Surrogate-model predictions for known or invented materials (not simulated directly).

When a neutral O vacancy in AgTaTeO6 (R3) (O-rich) is calculated with ML-r²SCAN, the formation enthalpy is 2.12 eV. When Lu3BS6 (Cmc21) is calculated with ML-DD-r2SCANH with spin-orbit coupling, the predicted VBM–CBM gap is 3.16 eV.